Machine-learning estimates, not calculations

Compound & Functional & Remark & Work of separation [J m⁻²] \\
\hline
Fm-3m NaF(100) on Fmmm Cs2P3(001) & ML-estimated r²SCAN+rVV10 & - & 0.16 \\
Fm$\bar{3}$m Co$_{2}$FeAl(111)/I$\bar{4}$2d MgGeAs$_{2}$(110) interface & ML-estimated r²SCAN+rVV10 & this method failed a lab check: work of separation & 2.58 \\